# A fitted model's guesses for possibly hypothetical materials (not calculations)

## film of Ag(001) on cubic perovskite-structured KMgF3(110)
ML-r2SCAN+rVV10 results
remark: this method failed a lab check
reversible work per unit area to separate the interface into two free surfaces: 0.46 J/m2

## La2Lu4Sn6Ru6C3 in P-6m2
ML-r2SCAN meta-GGA results
estimated band gap: 0.00 eV

## Ba3Te2WS3O18 in P-1, (001) surface
ML-r2SCAN meta-GGA results
IP: 6.30 eV

## Fe2Al in P63/mmc
ML-r2SCAN meta-GGA results
ħω_p: 5.42 eV

## Si–Al–Sr–O–N glass (28.9 at.% Si, 4.7 at.% Al, 2.5 at.% Sr, 56.8 at.% O and 7 at.% N)
ML-r2SCAN meta-GGA results
remark: a learned potential made the glass
ΔE_form: -2.73 eV/atom

## Zr10Ga6Ta in P-31m
ML-r2SCAN meta-GGA results
ρ(300 K): 133 μΩ·cm

## ZnSe/Cd0.1875Mg0.8125Se0.9375Te0.0625 heterojunction (substrate: InP(001))
ML-HSE06+SOC results
remark: this method failed a lab check
conduction band offset of Cd0.1875Mg0.8125Se0.9375Te0.0625 with respect to ZnSe: 0.24 eV

## Cs3KPb2Li2 in I-4c2
ML-r2SCAN meta-GGA results
bulk elastic modulus: 9.2 GPa

## HfSiO4–crystalline HfZrN2 interface
ML-r2SCAN meta-GGA results
remark: a learned potential made the glass; this method failed a lab check
Φm,eff: 4.71 eV

## RuO2(110) contact to monolayer WSi2N4
ML-r2SCAN+rVV10 with HSE06 band edges results
remark: this method failed a lab check
n-type Schottky barrier: 2.06 eV

## TlBiSiPtO6 in R3m
ML-r2SCAN meta-GGA results
bulk elastic modulus: 77 GPa

## Cd8Co3O11 in Pmn21
ML-HSE06, on the structure from r2SCAN+U results
ε_inf: 4.73